# Approximate values from a learned model (not first-principles results)

We ran ML-r2SCAN+rVV10 with HSE06 band edges on orthorhombic CaBr2(010) covered by MgCu2-type YPt2(110) (remark: this method failed a lab check) and found that its barrier height ΦBn is 2.5 eV.
We ran ML-r2SCAN+rVV10 with HSE06 band edges on Pnma Ni2Ge(101) on F-43m AlAs(100), fit 2 (remark: this method failed a lab check) and found that its barrier height ΦBn is 1.1 eV.